## interface of In₀.₃₇₅Ga₀.₆₂₅As with In₀.₀₆₂₅Ga₀.₉₃₇₅As₀.₆₈₇₅Sb₀.₃₁₂₅ grown on GaSb(001)
ML-HSE06 with spin–orbit coupling results
remark: this method failed a lab check
conduction band step from In₀.₃₇₅Ga₀.₆₂₅As to In₀.₀₆₂₅Ga₀.₉₃₇₅As₀.₆₈₇₅Sb₀.₃₁₂₅: 0.2 eV

## interface of Al₀.₁₈₇₅Ga₀.₈₁₂₅P₀.₈₇₅Sb₀.₁₂₅ with Al₀.₁₂₅Ga₀.₈₇₅As grown on GaAs₀.₁₈₇₅P₀.₈₁₂₅(001)
ML-HSE06 with spin–orbit coupling results
remark: this method failed a lab check
conduction band step from Al₀.₁₈₇₅Ga₀.₈₁₂₅P₀.₈₇₅Sb₀.₁₂₅ to Al₀.₁₂₅Ga₀.₈₇₅As: 0.1 eV

## interface of Si₀.₉₆₈₇₅Al₀.₀₃₁₂₅ with MgS grown on Zn₀.₄₃₇₅Mg₀.₅₆₂₅S(110)
ML-HSE06 with spin–orbit coupling results
remark: this method failed a lab check
conduction band step from Si₀.₉₆₈₇₅Al₀.₀₃₁₂₅ to MgS: 0.6 eV

## InAs0.25P0.75/Hg0.125Zn0.375Cd0.5Se0.5625Te0.4375 on InP(001)
ML-HSE06 with spin–orbit coupling results
remark: this method failed a lab check
conduction band step from InAs₀.₂₅P₀.₇₅ to Hg₀.₁₂₅Zn₀.₃₇₅Cd₀.₅Se₀.₅₆₂₅Te₀.₄₃₇₅: 0.1 eV

## interface of GaAs₀.₈₇₅P₀.₁₂₅ with Si₀.₅₉₃₇₅Ge₀.₄₀₆₂₅ grown on In₀.₆₂₅Al₀.₃₇₅As(001)
ML-HSE06 with spin–orbit coupling results
remark: this method failed a lab check
conduction band step from GaAs₀.₈₇₅P₀.₁₂₅ to Si₀.₅₉₃₇₅Ge₀.₄₀₆₂₅: -0.3 eV

## GaAs0.375Sb0.625/In0.5Ga0.5As0.75Sb0.25 on GaSb(110)
ML-HSE06 with spin–orbit coupling results
remark: this method failed a lab check
conduction band step from GaAs₀.₃₇₅Sb₀.₆₂₅ to In₀.₅Ga₀.₅As₀.₇₅Sb₀.₂₅: -0.3 eV

## interface of GaSb with Al₀.₈₇₅Ga₀.₁₂₅As₀.₁₈₇₅Sb₀.₈₁₂₅ grown on InAs₀.₅P₀.₅(001)
ML-HSE06 with spin–orbit coupling results
remark: this method failed a lab check
conduction band step from GaSb to Al₀.₈₇₅Ga₀.₁₂₅As₀.₁₈₇₅Sb₀.₈₁₂₅: 0.1 eV

## Si0.96875Sn0.03125/Si0.0625Ge0.90625Sn0.03125 on Ge(110)
ML-HSE06 with spin–orbit coupling results
remark: this method failed a lab check
conduction band step from Si₀.₉₆₈₇₅Sn₀.₀₃₁₂₅ to Si₀.₀₆₂₅Ge₀.₉₀₆₂₅Sn₀.₀₃₁₂₅: 0.4 eV

## interface of GaP with Al₀.₃₇₅Ga₀.₆₂₅As grown on AlAs(001)
ML-HSE06 with spin–orbit coupling results
remark: this method failed a lab check
conduction band step from GaP to Al₀.₃₇₅Ga₀.₆₂₅As: 0.3 eV

## ZnO/Al0.3125Ga0.6875N on GaN(0001)
ML-HSE06 with spin–orbit coupling results
remark: this method failed a lab check
conduction band step from ZnO to Al₀.₃₁₂₅Ga₀.₆₈₇₅N: 0.7 eV

## Al0.5Ga0.5As0.625Sb0.375/In0.6875Ga0.3125P0.5Sb0.5 on GaSb(110)
ML-HSE06 with spin–orbit coupling results
remark: this method failed a lab check
conduction band step from Al₀.₅Ga₀.₅As₀.₆₂₅Sb₀.₃₇₅ to In₀.₆₈₇₅Ga₀.₃₁₂₅P₀.₅Sb₀.₅: -0.2 eV

## interface of In₀.₆₈₇₅Al₀.₀₆₂₅Ga₀.₂₅As with In₀.₆₂₅Ga₀.₃₇₅As₀.₈₁₂₅P₀.₁₈₇₅ grown on InP(001)
ML-HSE06 with spin–orbit coupling results
remark: this method failed a lab check
conduction band step from In₀.₆₈₇₅Al₀.₀₆₂₅Ga₀.₂₅As to In₀.₆₂₅Ga₀.₃₇₅As₀.₈₁₂₅P₀.₁₈₇₅: 0.0 eV

## interface of In₀.₆₂₅Ga₀.₃₇₅As₀.₈₇₅P₀.₁₂₅ with In₀.₁₈₇₅Al₀.₈₁₂₅As₀.₇₅Sb₀.₂₅ grown on GaAs(110)
ML-HSE06 with spin–orbit coupling results
remark: this method failed a lab check
conduction band step from In₀.₆₂₅Ga₀.₃₇₅As₀.₈₇₅P₀.₁₂₅ to In₀.₁₈₇₅Al₀.₈₁₂₅As₀.₇₅Sb₀.₂₅: 0.3 eV

## interface of GaP with Al₀.₀₆₂₅Ga₀.₉₃₇₅As₀.₃₇₅P₀.₆₂₅ grown on GaP(001)
ML-HSE06 with spin–orbit coupling results
remark: this method failed a lab check
conduction band step from GaP to Al₀.₀₆₂₅Ga₀.₉₃₇₅As₀.₃₇₅P₀.₆₂₅: 0.0 eV

## interface of AlP₀.₇₅Sb₀.₂₅ with GaAs grown on Ge(110)
ML-HSE06 with spin–orbit coupling results
remark: this method failed a lab check
conduction band step from AlP₀.₇₅Sb₀.₂₅ to GaAs: 0.1 eV

## interface of In₀.₃₇₅Ga₀.₆₂₅Sb with Al₀.₇₅Ga₀.₂₅As₀.₀₆₂₅Sb₀.₉₃₇₅ grown on InAs(001)
ML-HSE06 with spin–orbit coupling results
remark: this method failed a lab check
conduction band step from In₀.₃₇₅Ga₀.₆₂₅Sb to Al₀.₇₅Ga₀.₂₅As₀.₀₆₂₅Sb₀.₉₃₇₅: 0.5 eV